Q: What does ML-r2SCAN+rVV10 give for Dy₃P₂Se (P4/mmm)?
A: The ΔE_f is -2.0 eV per atom.